Approximate values from a learned model (not simulated directly):

P63/mmc Re(0001) on R-3c Ga2O3(01-12) by ML-r²SCAN+rVV10 with HSE06 band edges (remark: this method failed a lab check) => electron barrier 1.01 eV
Fe (110) coating on rhombohedral perovskite-type LaAlO<sub>3</sub> (11−20) by ML-r²SCAN+rVV10 with HSE06 band edges => electron barrier 1.36 eV
a-Al<sub>2</sub>O<sub>3</sub>/NiSi<sub>3</sub> interface by ML-r²SCAN (remark: a learned potential made the glass; this method failed a lab check) => effective work function 4.06 eV
orthorhombic BiCuPtS<sub>2</sub> in Cmc2<sub>1</sub>, neutral S vacancy, sulfur chemical potential at its upper limit by ML-r²SCAN => formation energy 1.74 eV
trigonal GaSnSb in P3m1, (0001) face by ML-RPBE => surface energy 0.31 J/m²
triclinic Ag<sub>2</sub>InBSe<sub>4</sub> in P1 by ML-r²SCAN+rVV10 => electron effective mass 0.154 electron masses
monoclinic Rh<sub>2</sub>RuTe<sub>6</sub> in Cm by ML-r²SCAN+rVV10 => formation energy -0.39 eV per atom
monoclinic Ca<sub>2</sub>Bi<sub>2</sub>O<sub>5</sub> in P2<sub>1</sub>/c, paired Ca-on-Bi and Bi-on-Ca antisites, charge: 0 by ML-r²SCAN => energy to exchange two nearby atoms 0.86 eV
Li8PtO6 in R-3, (2-1-13) surface, from the bulk band edges by ML-r²SCAN => ionization energy 4.22 eV
tetragonal BaMgInC in I4/mmm by ML-r²SCAN+rVV10 => estimated band gap 0.00 eV
amorphous (SiO<sub>2</sub>)<sub>0.817</sub>(Al<sub>2</sub>O<sub>3</sub>)<sub>0.075</sub>(GeO<sub>2</sub>)<sub>0.108</sub> by ML-r²SCAN with HSE06's shift (remark: a learned potential made the glass; this method failed a lab check) => estimated Tauc gap 6.07 eV
triclinic SrAl<sub>2</sub>ThO<sub>6</sub> in P-1 by ML-r²SCAN => hole mass 2.57 m_e
Ir2Ge3 in C2/c, (11-1) surface by ML-r²SCAN => work function 4.64 eV
triclinic CuCr<sub>2</sub>GaF<sub>8</sub> in P-1 by ML-r²SCAN (remark: without LO-TO splitting) => highest zone-center phonon 552 cm⁻¹
trigonal Ta<sub>7</sub>WSi<sub>16</sub> in P3<sub>1</sub>21, (10-10) face by ML-RPBE => adsorption energy of C by RPBE 1.80 eV
NiAl6 in Cmcm by ML-r²SCAN => phonon-limited resistivity at 300 K 14.2 μΩ cm
tetragonal OsMnAl<sub>2</sub> in P4/mmm, (001) face by ML-r²SCAN => surface energy 2.07 J/m²
monoclinic SiSeO in C2/m by ML-HSE06 => estimated band gap 3.93 eV
amorphous Ga<sub>16</sub>Si<sub>24</sub>Te<sub>60</sub> by ML-r²SCAN (remark: a learned potential made the glass) => static dielectric constant 12.0
amorphous Sr46Si43Mn11 oxynitride with 32% N by ML-HSE06 (remark: a learned potential made the glass) => estimated gap with tail states 3.58 eV
monoclinic RuGeO<sub>4</sub> in C2/m by ML-HSE06 => estimated band gap 1.98 eV
orthorhombic KBa<sub>3</sub> in Cmmm by ML-r²SCAN => plasma frequency 1.90 eV
monoclinic MoSi in P2<sub>1</sub>/m by ML-r²SCAN => phonon-limited resistivity at 300 K 27.4 μΩ cm
Ti<sub>3</sub>SiC<sub>2</sub>/Si (110) interface, with Mg segregated at the interface by ML-r²SCAN => interface energy 0.41 J/m²